This document contains no calculations or measurements, only machine-learned estimates of what each named method would give. Some random noise has been added.

For an interface holding an amount of nitrogen equivalent to 1.62 ML between Na(110) and TaN-terminated TaN(0001) (ε-TaN type) (remark: this method has passed no lab check, and failed one on pairs that react), the relaxed work of separation (cost per unit area of detaching the film, with the impurity on the more favourable face) expected from ML-predicted r2SCAN+rVV10 is 0.36 J/m^2.
Based on ML-predicted r²SCAN, the relaxed interfacial work of separation for Sb(0001) in contact with fluorite-structured CoSi₂(111) across an interface containing 12.8 atoms of manganese per square nanometre (remark: not checked against measurements) is estimated at about 2.1 J/m^2.
The entry for Pt(001) bonded to SiO₂(101) (α-cristobalite type) with fluorine at an areal density of 11.4 nm^-2 in between (remark: not checked against measurements) records the ML-predicted r²SCAN interfacial work of separation as 0.32 J/m^2.
At the ML-predicted r²SCAN level, the work of separation for Pb(001) deposited over 6.9 atoms of magnesium per square nanometre on Si-terminated A15-structured Mo₃Si(110) (remark: not checked against measurements) is about 0.96 J/m^2.
Checked the ML-predicted r²SCAN relaxed separation energy per unit area for the Nb(110)/S-terminated 211 MAX-structured Ti₂SC(0001) interface after the addition of 7.9 atoms/nm² of sulfur (remark: not checked against measurements) and got 0.0 J/m^2.
The relaxed work of separation obtained with ML-predicted r²SCAN for an interface holding 11.0 hydrogen atoms per square nanometre between Ta(110) and rock salt-structured NaCl(001) (remark: not checked against measurements) is 0.0 J/m^2.
Next is the Bi(0001)/fluorite-structured NiSi₂(110) junction incorporating nitrogen at an areal density of 13.0 nm^-2 (remark: not checked against measurements), where ML-predicted r²SCAN puts the work of separation after relaxation at 0.4 J/m^2.
ML-predicted r2SCAN+rVV10 predicts the work of separation after relaxation for orthorhombic perovskite-structured LaInO₃(100) coated with Ni(111), with hydrogen impurities at 2.1e14 cm⁻² at the boundary (remark: this method failed a lab check: a work of adhesion's change between two substrates) to be 1.72 J/m^2.
Here the relaxed adhesion energy (work per area to split the interface, minimized over which surface keeps the impurity) for a layer of Sn(100) on a substrate of V-terminated cubic perovskite-structured SrVO₃(001) with fluorine at an areal density of 5.5 nm^-2 sandwiched between them (remark: this method has passed no lab check, and failed one on pairs that react) is given by ML-predicted r2SCAN+rVV10 as 0.9 J/m^2.
The relaxed work of separation (impurity left on the energetically preferred surface) obtained with ML-predicted r2SCAN+rVV10 for the Ag(111)/molybdenum disilicide-structured MoSi₂(001) interface after the addition of nitrogen at a dose of 7.6e14 cm^-2 (remark: this method has passed no lab check, and failed one on pairs that react) is 1.7 J/m^2.
ML-predicted r2SCAN+rVV10 puts the relaxed separation energy per unit area for Cr(110) bonded to rock salt-structured MgO(001) with 12.6 boron atoms per square nanometre in between (remark: this method failed a lab check: a work of adhesion's change between two substrates) at 0.6 J/m^2.
Result for the Nb(110)/TiAl-terminated antiperovskite-structured Ti₃AlC(111) boundary decorated with carbon at a dose of 3.3e14 cm^-2 (remark: this method has passed no lab check, and failed one on pairs that react), ML-predicted r2SCAN+rVV10 level, relaxed separation energy per unit area: 5.1 J/m^2.
ML-predicted r²SCAN puts the relaxed film-substrate work of separation for the Rh(111)/Ta-terminated TaN(0001) (tungsten carbide type) interface after the addition of boron at a dose of 1.2e15 cm^-2 (remark: not checked against measurements) at 6.0 J/m^2.
Note on a layer of Re(0001) on a substrate of TaN-terminated TaN(112̄1) (ε-TaN type) with 1.2e15 sulfur atoms per square centimetre sandwiched between them (remark: this method has passed no lab check, and failed one on pairs that react): relaxed film-substrate work of separation with ML-predicted r2SCAN+rVV10 is about 1.9 J/m^2.
Question: For the In(101)/TaN(101̄0) (tungsten carbide type) boundary decorated with fluorine at 8.9 atoms per nm² (remark: not checked against measurements), what is the relaxed work of separation (cost per unit area of detaching the film, with the impurity on the more favourable face) in ML-predicted r²SCAN? Answer: 0.6 J/m^2.
The entry for In(101) bonded to rhombohedral MoB2-structured MoB₂(101̄4) with an amount of sulfur equivalent to 0.40 ML in between (remark: this method has passed no lab check, and failed one on pairs that react) records the ML-predicted r2SCAN+rVV10 work of separation after relaxation as 1.1 J/m^2.
Applied to TiAl(101) on Ti-terminated Mn5Si3-structured Ti₅Si₃(101̄1) with a sheet density of 1.1e15 silicon atoms per cm² between them (remark: not checked against measurements), ML-predicted r²SCAN gives the relaxed film-substrate work of separation as about 3.2 J/m^2.
